# Neural-network predictions

actinium chloride [P63/m, hexagonal], Sr dopant on an Ac site; ML-r²SCAN+rVV10 with HSE06 band edges (remark: further charges may be stable); (0/1-) level relative to the valence band maximum: 1.42 eV